{"formula": "orthorhombic Ti3Mo2Ga6", "sg": "Pmmn", "case": "(012) slab", "xc": "ML-r2SCAN", "specific surface energy [J m-2]": 1.82}
{"formula": "tetragonal RbCaAs", "sg": "P4/nmm", "case": "(001) slab", "xc": "ML-r2SCAN", "specific surface energy [J m-2]": 0.18}
{"formula": "monoclinic ScCuO2", "sg": "P2_1/c", "case": "(001) slab", "xc": "ML-r2SCAN", "specific surface energy [J m-2]": 0.98}
{"formula": "hexagonal Nb4CuC3", "sg": "P6_3/mmc", "case": "(10-12) slab", "xc": "ML-r2SCAN", "specific surface energy [J m-2]": 2.33}
{"formula": "rhombohedral HgCdTeSe", "sg": "R3m", "case": "(0001) slab", "xc": "ML-r²SCAN+rVV10", "specific surface energy [J m-2]": 0.33}
{"formula": "triclinic Mg2Ta2O7", "sg": "P-1", "case": "(001) slab", "xc": "ML-r2SCAN", "specific surface energy [J m-2]": 0.88}
{"formula": "orthorhombic Ba4SbBr5", "sg": "Immm", "case": "(001) slab", "xc": "ML-r2SCAN", "specific surface energy [J m-2]": 0.19}
{"formula": "monoclinic HfV6Mo2", "sg": "C2/m", "case": "(310) slab", "xc": "ML-r2SCAN", "specific surface energy [J m-2]": 2.56}